{"formula": "Ti11Cu3Ge16", "sg": "P-1, #2", "case": "(Ge_Ti + Ti_Ge) defect complex, charge: 0", "xc": "ML-r²SCAN", "site-exchange energy for two neighboring atoms [eV]": 2.05}